Estimated by a model fitted to DFT

F-43m TiCoSb(100) on I-42m Cu2CdSnS4(001) was studied in ML-r²SCAN+rVV10, where its ideal work of separation (W_sep) equals 2.01 J/m2.
orthorhombic LaCrO3(001) grown on trigonal SiO2(10-11) was studied in ML-r²SCAN+rVV10, where its ideal work of separation (W_sep) equals 2.95 J/m2.
hexagonal NbN(10-12) grown on cubic BaSnO3(100) was studied in ML-r²SCAN+rVV10 (remark: this method failed a lab check: work of separation), where its ideal work of separation (W_sep) equals 3.39 J/m2.
cubic Cu(110) grown on tetragonal Nb3Si2(100) was studied in ML-r²SCAN+rVV10, where its ideal work of separation (W_sep) equals 3.75 J/m2.
Within ML-r²SCAN+rVV10, hexagonal Os(0001) grown on hexagonal ZrTe(11-20) is found to have an ideal work of separation (W_sep) of 2.92 J/m2.
Within ML-r²SCAN+rVV10, hexagonal Zn(0001) grown on cubic ThTe(111) is found to have an ideal work of separation (W_sep) of 1.79 J/m2.
Within ML-r²SCAN+rVV10, cubic Sr3BiN(110) grown on cubic K2Pt(110) is found to have an ideal work of separation (W_sep) of 0.66 J/m2.
monoclinic BiO2(111) grown on cubic HgF2(111) was studied in ML-r²SCAN+rVV10, where its ideal work of separation (W_sep) equals 1.34 J/m2.
Within ML-r²SCAN+rVV10, Pnma PtSi(100) on Fm-3m Fe3Al(100) is found to have an ideal work of separation (W_sep) of 3.97 J/m2.
Within ML-r²SCAN+rVV10, Pnma NiGe(001) on P-3m1 PdTe2(0001) is found to have an ideal work of separation (W_sep) of 1.21 J/m2.
Fm-3m Rh(110) on C2/m TaSb2(001) was studied in ML-r²SCAN+rVV10, where its ideal work of separation (W_sep) equals 4.93 J/m2.
orthorhombic Cu2HgSiS4(010) grown on trigonal Pr2O2Se(01-11) was studied in ML-r²SCAN+rVV10, where its ideal work of separation (W_sep) equals 0.58 J/m2.
Within ML-r²SCAN+rVV10, cubic NiMnSb(100) grown on cubic CsPbBr3(100) (remark: this method failed a lab check: work of separation) is found to have an ideal work of separation (W_sep) of 1.11 J/m2.
Within ML-r²SCAN+rVV10, P4/mmm Sr2Nb5O9(001) on P-3m1 La2O2Se(01-11) (remark: this method failed a lab check: work of separation) is found to have an ideal work of separation (W_sep) of 1.24 J/m2.
Within ML-r²SCAN+rVV10, P63/mmc Ti3SiC2(0001) on Pm-3m CoAl(111) is found to have an ideal work of separation (W_sep) of 5.04 J/m2.
Within ML-r²SCAN+rVV10, cubic NiAl(110) grown on cubic NdPt2(110) is found to have an ideal work of separation (W_sep) of 3.11 J/m2.
Within ML-r²SCAN+rVV10, orthorhombic Ca2Sn(001) grown on 4H SiC(11-20) is found to have an ideal work of separation (W_sep) of 1.62 J/m2.
cubic AgI(110) grown on triclinic Te3SeO8(001) was studied in ML-r²SCAN+rVV10, where its ideal work of separation (W_sep) equals 0.25 J/m2.
the La(111)/rutile-type GeO2(110) interface was studied in ML-r²SCAN+rVV10 (remark: this method failed a lab check: a work of adhesion's change between two substrates), where its separation work equals 2.76 J/m2.
Within ML-r²SCAN+rVV10, cubic HoRh(100) grown on rhombohedral KNdTe2(0001) (remark: this method failed a lab check: work of separation) is found to have an ideal work of separation (W_sep) of 0.44 J/m2.
Within ML-r²SCAN+rVV10, hexagonal TaS2(0001) grown on orthorhombic HfTe5(010) is found to have an ideal work of separation (W_sep) of 0.24 J/m2.
the CoAl(110)/Ta3N5(110) interface was studied in ML-r²SCAN+rVV10 (remark: this method failed its lab check), where its separation work equals 1.91 J/m2.
Within ML-r²SCAN+rVV10, rhombohedral LaCuO3(01-12) grown on monoclinic AlNbO4(20-1) (remark: this method failed a lab check: work of separation) is found to have an ideal work of separation (W_sep) of 1.16 J/m2.
orthorhombic YSi(111) grown on tetragonal Hf3Si2(100) was studied in ML-r²SCAN+rVV10, where its ideal work of separation (W_sep) equals 2.45 J/m2.
orthorhombic W2C(101) grown on rhombohedral NaHoS2(0001) was studied in ML-r²SCAN+rVV10 (remark: this method failed a lab check: work of separation), where its ideal work of separation (W_sep) equals 1.61 J/m2.
cubic Li3Sb(111) grown on trigonal Mg4Nb2O9(0001) was studied in ML-r²SCAN+rVV10, where its ideal work of separation (W_sep) equals 1.25 J/m2.
hexagonal NbAu2(10-10) grown on tetragonal CuGaS2(103) was studied in ML-r²SCAN+rVV10 (remark: this method failed a lab check: work of separation), where its ideal work of separation (W_sep) equals 2.82 J/m2.
Within ML-r²SCAN+rVV10, the Ga(010)/MgO(110) interface (remark: this method failed a lab check: a work of adhesion's change between two substrates) is found to have a separation work of 1.25 J/m2.
Pm-3m MgPd(100) on Fm-3m Cs2PbCl6(110) was studied in ML-r²SCAN+rVV10 (remark: this method failed a lab check: work of separation), where its ideal work of separation (W_sep) equals 2.03 J/m2.
the Ru(0001)/KBr(001) interface was studied in ML-r²SCAN+rVV10 (remark: this method failed a lab check: a work of adhesion's change between two substrates), where its separation work equals 0.59 J/m2.
Within ML-r²SCAN+rVV10, P6/mmm Li3N(10-10) on Pm-3m PbTiO3(110) is found to have an ideal work of separation (W_sep) of 1.76 J/m2.
Within ML-r²SCAN+rVV10, Pm-3m MgAg(111) on Pm-3m NdCd(111) is found to have an ideal work of separation (W_sep) of 1.93 J/m2.